Crystal & Method & Remark & Estimated optical band gap Eg from the Tauc plot [eV] \\
\hline
a-Ca27.8Pb22.8O46.9N2.5 & ML-r2SCAN with HSE06's shift & a learned potential made the glass; this method failed a lab check & 2.7 \\
a-Ta27.09Ge1.15Ti0.58O71.18 & ML-r2SCAN with HSE06's shift & a learned potential made the glass; this method failed a lab check & 4.7 \\